Q: What does ML-r²SCAN give for Sr12ZnIn16Au7 (space group C2/m)?
A: The plasma frequency is 2.69 eV.

Q: What does ML-r²SCAN give for Sc$_6$Se$_3$S$_4$ (space group R3, #146)?
A: The plasma energy ħω_p (r2SCAN) is 3.57 eV.

Q: What does ML-r²SCAN give for the cobalt platinum germanide CoPtGe$_4$ (space group P4/mmm, #123)?
A: The plasma frequency is 5.13 eV.

Q: What does ML-r²SCAN give for Hf2Ta3Pt (space group Pm)?
A: The plasma frequency is 3.58 eV.

Task: estimate the ML-r²SCAN+rVV10 result for NiIrGe2 (space group P21/m).
Answer: plasma frequency 3.94 eV

Q: What does ML-r²SCAN give for Zr$_4$Ta$_2$V$_9$CoRh$_2$ (space group P6$_3$/mmc, #194)?
A: The plasma frequency is 2.41 eV.

Q: What does ML-r²SCAN give for Zn3CuSnAu9 (space group I4/mmm)?
A: The plasma frequency is 6.67 eV.

Task: estimate the ML-r²SCAN result for the Al-Ga-Rh compound AlGa$_4$Rh$_3$ (space group Cmce, #64).
Answer: plasma frequency 3.68 eV